Estimated by a model fitted to DFT

α-Al2O3, Cl on O's site next to interstitial O by ML-estimated HSE06 -> neutral complex dissociation energy 4.41 eV
HfO2 [Pca21], 1NN complex of a single Fe atom replacing Hf with one N atom in an interstitial position by surrogate HSE06 (remark: shallow levels aren't counted) -> transition level above valence band (-1/-2) 3.17 eV
cubic In2O3, C substituting for In paired with a single Ga atom replacing In at nearest-neighbour distance by ML-predicted HSE06 (remark: shallow levels aren't counted) -> E(+2/+1) − E_VBM 0.63 eV
rutile TiO2, one Cl atom in an interstitial position and Zr at a site normally held by Ti on neighbouring sites by surrogate HSE06 -> binding energy (positive if they attract) (Zr_Ti(0) + Cl_i(-1) → Zr_Ti–Cl_i(-1)) 0.1 eV
zinc-blende AlAs [F-43m], P on As's site next to S on As's site by estimated HSE06 -> complex binding energy for total charge +1 0.01 eV
InP [F-43m], lutetium hopping via vacancies, zinc-blende, on In's site, paired with a vacancy of In, charge -3 by ML-predicted HSE06 -> energy barrier for diffusion (excluding formation) 1.84 eV
LaAlO3 [R-3c], interstitial silicon diffusion, rhombohedral, charge +4 by ML-estimated HSE06 -> migration energy 2.39 eV
4H-SiC, C at an interstitial site as a nearest neighbour of Te occupying one Si site by surrogate HSE06 -> association energy for Te_Si(+2) + C_i(+1) → Te_Si–C_i(+3) -1.39 eV
diamond cubic Si [Fd-3m], interstitial Si next to interstitial vanadium (V, which isn't a vacancy) by ML-predicted HSE06 -> binding energy E_b for Si(i)^{×} + vanadium(i)^{×} → (Si(i)-vanadium(i))^{×} (> 0 is attractive) 2.46 eV
α-quartz SiO2, one C atom in an interstitial position in the first coordination shell of the Y_Si substitutional defect by ML-HSE06 -> binding energy with pair and constituents neutral 3.64 eV
hexagonal La2O3 [P-3m1], Hf on La's site next to Re on La's site by surrogate HSE06 (remark: shallow levels aren't counted) -> thermodynamic +3/+2 level above the valence band 3.14 eV
zinc-blende ZnS [F-43m], Fe interstitial and a single Ti atom replacing Zn on neighbouring sites by ML-estimated HSE06 -> binding energy (positive if they attract) (between neutral defects) 0.44 eV
Ge [Fd-3m], P migration by the interstitial mechanism, diamond-cubic, charge 0 by ML-r2SCAN -> migration energy 0.48 eV
wurtzite ZnO, complex of Ti in place of one Zn atom and a Zn interstitial by ML-HSE06 -> neutral complex dissociation energy -0.06 eV
tetragonal GeO2, Ti on Ge's site next to Zn on Ge's site by ML-predicted HSE06 -> binding energy (positive if they attract) (between neutral defects) 0.26 eV
wurtzite AlN, complex of a carbon atom occupying a nitrogen site and a Na_Al substitution by ML-predicted HSE06 (remark: shallow levels aren't counted) -> ε(+2/-1) − E_V 1.65 eV
β-Ga2O3, Ca on Ga's site next to interstitial Cr by ML-HSE06 -> association energy for Ca_Ga(-1) + Cr_i(0) → Ca_Ga–Cr_i(-1) 0.32 eV
bixbyite Sc2O3, Cu atom at an interstitial site in charge state +1 by ML-estimated r2SCAN -> rate-limiting migration barrier 0.89 eV
β-Si3N4, Ti_Si substitution paired with interstitial Si by estimated HSE06 -> binding energy (Fermi level at mid-gap) 1.42 eV
Ta [Im-3m], P migration by the vacancy mechanism, bcc, on Ta's site, paired with a vacancy of Ta by surrogate r2SCAN -> diffusion barrier 1.14 eV
cubic BN, complex of an extra, interstitial Co atom and an extra, interstitial H atom by estimated HSE06 (remark: shallow levels aren't counted) -> ε(0/-1) referenced to the valence band edge 5.77 eV
wurtzite GaN, Ag on the Ga sublattice with an interstitial Li atom as its nearest neighbour by estimated HSE06 -> binding energy (positive if they attract) (Fermi level at the conduction band's bottom) 1.43 eV
crystalline InGaZnO4, with Ga and Zn ordered in rows, vacancy of Ga next to a vacancy of Zn by ML-HSE06 -> stabilization energy of the pair in v_Ga(0) + v_Zn(0) → v_Ga–v_Zn(0) 1.2 eV
HfSiO4 [I41/amd], Cl_i defect directly beside the Ni_i defect by surrogate HSE06 (remark: shallow levels aren't counted) -> +1/0 thermodynamic level (from VBM) 3.53 eV
LiTaO3 [R3c], vacancy-mediated Se diffusion, rhombohedral, on O's site, paired with a vacancy of O, charge +2 by ML-estimated r2SCAN -> rate-limiting migration barrier 2.3 eV
ZnSe, F substituting Se and migrating via a Se vacancy carrying total charge +1, zinc-blende by estimated HSE06 -> activation energy for migration 2.28 eV
cubic diamond (C), Ge on C's site next to In on C's site by estimated HSE06 -> pair binding energy (Ge_C(0) + In_C(0) → Ge_C–In_C(0)) -1.05 eV
orthorhombic Si2N2O, Ca in place of one Si atom next to O on the N site by estimated HSE06 (remark: shallow levels aren't counted) -> transition level for -1/-3 relative to the VBM 6.24 eV
rutile SnO2 [P42/mnm], C on O's site next to Y on Sn's site by ML-estimated HSE06 -> binding energy in the neutral charge state 3.08 eV
InGaAs2 [P-4m2], F_As + V_As complex [+1], ordered zinc-blende by surrogate r2SCAN -> migration barrier 2.29 eV
bulk 2H-MoS2, nearest-neighbour configuration of the S_i defect and the H interstitial by estimated HSE06 -> binding energy (positive if they attract) (H_i(0) + S_i(0) → H_i–S_i(0)) 1.03 eV
monoclinic ZrO2, Ag substituting for Zr and an interstitial N atom side by side by ML-predicted HSE06 (remark: shallow levels aren't counted) -> location of ε(0/-1) above the valence band edge 1.94 eV